# Estimates from a network trained on simulations

With ML-RPBE, we obtain for the (10-10) trigonal HfZrN surface (P3m1) a ΔE_H (RPBE) of -1.21 eV. With an ML model of the study of adsorption in HSE06+D4 (starting from r2SCAN's structures), we obtain for the (100) surface of Ba5C2N4 (Cmce) an adsorption energy of nitrogen from HSE06 with the D4 dispersion correction of 0.08 eV. With ML-RPBE, we obtain for the (0001) rhombohedral Y5S2C3 surface (R-3m) a ΔE_N (RPBE) of -1.00 eV. Calculations on the (111) cubic FeZr7 surface (Fm-3m) with ML-RPBE yield a ΔE_H (RPBE) of -0.96 eV. With ML-BEEF-vdW, on RPBE's structures, we obtain for the (110) cubic Th5V6SnSb3As surface (Pm-3m) an adsorption energy ΔE_O calculated with the BEEF-vdW functional of -3.03 eV. With ML-r²SCAN, we obtain for the (100) tetragonal NbGe2 surface (I41/amd) a ΔE_H* (r2SCAN) of -0.12 eV. Calculations on the (01-15) rhombohedral Sr4Zn15Cu4Ni15 surface (R-3m) with ML-RPBE yield an E_ads of OH (RPBE) of -1.10 eV. With an ML model of the study of adsorption in HSE06+D4 (starting from r2SCAN's structures), we obtain for the (110) orthorhombic ZnGa2GeN4 surface (Pmn21) an adsorption energy of sulfur from HSE06 with the D4 dispersion correction of 0.05 eV. With an ML model of the study of adsorption in HSE06 (starting from r2SCAN's structures), we obtain for the (10-1) monoclinic CdY35Bi35O surface (Pm) an Ead of S using HSE06 of -1.80 eV. With ML-RPBE, we obtain for the (131) orthorhombic CoIr5 surface (Cmmm) a ΔE_H (RPBE) of -0.37 eV. With an ML model of the study of adsorption in HSE06+D4 (starting from r2SCAN's structures), we obtain for the (10-10) surface of SrInGaAs2 (P63mc) an adsorption energy of sulfur from HSE06 with the D4 dispersion correction of -0.88 eV. Calculations on the (20-21) hexagonal Co3LaSn2 surface (P6/mmm) with ML-r²SCAN yield a ΔE_H* (r2SCAN) of -0.84 eV. Calculations on the (10-10) hexagonal Ti3SnN2 surface (P63/mmc) with ML-RPBE yield a ΔE_N (RPBE) of -0.62 eV. With an ML model of the study of adsorption in HSE06+D4 (starting from r2SCAN's structures), we obtain for the (211) tetragonal Y3Ir2Au surface (P4/mmm) an adsorption energy of sulfur from HSE06 with the D4 dispersion correction of -3.19 eV. With ML-RPBE, we obtain for the (2-1-14) trigonal PtSiSb2 surface (P31) a ΔE_H (RPBE) of -0.25 eV. Calculations on the (111) cubic NaSi17 surface (Fd-3m) with ML-r²SCAN yield a ΔE_H* (r2SCAN) of -0.88 eV. Calculations on the (10-11) rhombohedral Ta6GaHg2 surface (R3m) with ML-r²SCAN yield an adsorption energy of CO calculated with the r²SCAN functional of -2.90 eV. Calculations on the (100) tetragonal Ta4N3 surface (I4/mmm) with ML-RPBE yield a ΔE_H (RPBE) of -0.41 eV. With ML-RPBE, we obtain for the (001) orthorhombic CoSb38O39 surface (Pmmm) a ΔE_N (RPBE) of 1.39 eV. With ML-RPBE, we obtain for the (20-1) monoclinic PaMn2Co4 surface (Cm) a ΔE_H (RPBE) of -0.60 eV. Calculations on the (105) orthorhombic ZrV5Mo6 surface (Immm) with an ML model of the study of adsorption in HSE06 (starting from r2SCAN's structures) yield an Ead of O using HSE06 of -2.45 eV. With ML-RPBE, we obtain for the (110) surface of CaB (Pm-3m) a ΔE_H (RPBE) of -0.69 eV. Calculations on the (10-14) surface of Gd2CSe (R-3m) with an ML model of the study of adsorption in HSE06 (starting from r2SCAN's structures) yield a HSE06 adsorption energy of CO of -1.81 eV. Calculations on the (001) orthorhombic Nd3TlGa11Ag3Sb surface (Pmm2) with ML-r²SCAN yield an adsorption energy of CH3 calculated with the r²SCAN functional of 0.74 eV. Calculations on the (31-1) monoclinic Y2Mo2C3 surface (C2/m) with an ML model of the study of adsorption in HSE06 (starting from r2SCAN's structures) yield an Ead of H using HSE06 of -1.22 eV. Calculations on the (100) monoclinic LiAg3Te2 surface (P21/c) with an ML model of the study of adsorption in HSE06 (starting from r2SCAN+rVV10's structures) yield a HSE06 adsorption energy of CO of -0.18 eV. With ML-RPBE, we obtain for the (110) cubic CrPtCuGa surface (F-43m) a ΔE_H (RPBE) of -0.25 eV. Calculations on the (20-1) surface of In3S4 (C2/m) with an ML model of the study of adsorption in HSE06 (starting from r2SCAN's structures) yield an Ead of S using HSE06 of 0.64 eV. Calculations on the (10-1) monoclinic CoTaSi2 surface (P21/m) with ML-r²SCAN yield a ΔE_H* (r2SCAN) of -0.45 eV. Calculations on the (111) tetragonal FeLa2P surface (P4/mmm) with ML-RPBE yield an E_ads of OH (RPBE) of -1.72 eV. With ML-RPBE, we obtain for the (110) monoclinic Lu3I2O surface (C2/c) a ΔE_H (RPBE) of -0.57 eV. With ML-RPBE, we obtain for the (100) cubic B6CoPd surface (Pm-3) an E_ads of CO (RPBE) of -1.05 eV.